None of the values below was calculated or measured; each is a machine-learned estimate of what the named method would yield. Some random noise has been added.

Here the pair binding strength (energy by which the neutral pair lies below its separate neutral constituents) for Sb at a site normally held by In adjacent to a single C atom replacing O in In2O3 (Ia-3) is given by ML-predicted HSE06 as 2.1 eV.
Our ML-predicted HSE06 estimate of the binding energy for Be at a site normally held by Ga next to Ta at an interstitial site in zinc-blende GaP (remark: all defects neutral) is 2.3 eV.
The pair binding energy for the nearest-neighbour configuration of the Ni-on-Ge substitution and the Cu interstitial in GeO2 (P3121) (remark: all defects neutral), according to ML-predicted HSE06, is 4.28 eV.
When the first-neighbour pair formed by Bi at a site normally held by S and a single Ni atom replacing W in monolayer WS2 is treated with ML-predicted HSE06, the pairing energy (isolated neutral defects minus neutral pair, positive if bound) is 0.9 eV.
If you need the neutral binding energy (referenced to the two isolated neutral defects, positive if pairing is favoured) for an extra Fe atom between lattice sites paired with the O vacancy at nearest-neighbour distance in ZrSiO4, ML-predicted HSE06 gives 2.78 eV.
In the ML-predicted HSE06 description of the nearest-neighbour configuration of the Se-on-N substitution and the Hf_i defect in Si3N4 (remark: all defects neutral), the pairwise binding energy is about -0.2 eV.
The predicted defect-pair binding energy for Ni occupying one Te site next to the Ta adatom in monolayer MoTe2 (remark: all defects neutral), using ML-predicted HSE06, is about 1.48 eV.
Density functional theory with ML-predicted HSE06 puts the association energy (energy released on pairing, with all species neutral) for fluorite CaF2 containing Nb on the Ca sublattice and an extra F atom between lattice sites as nearest neighbours at 8.0 eV.
In this work, the pairing energy (isolated neutral defects minus neutral pair, positive if bound) for the nearest-neighbour pair of the Fe interstitial and a vacancy left by a missing P atom in InP at the ML-predicted HSE06 level is 2.2 eV.
Based on ML-predicted HSE06, the binding energy (separated minus paired, all defects neutral) for substitutional S on the O site in the first coordination shell of Zr at a site normally held by In in InGaZnO4 (P2/m) is estimated at 0.05 eV.
[ML-predicted HSE06] The pair binding energy (energy of the isolated neutral defects minus that of the neutral pair) for the 1NN complex of substitutional Te on the O site with a vacancy on the O sublattice in polar orthorhombic HfO2 is 1.5 eV.
In this work, the neutral-pair binding energy for monolayer WSe2 containing the Mo adatom and the Pd-on-W substitution as nearest neighbours at the ML-predicted HSE06 level is about 4.36 eV.
Result for Se substituting for O paired with the Cl interstitial at nearest-neighbour distance in rock-salt MgO, ML-predicted HSE06 level, neutral-state binding energy: about 0.6 eV.
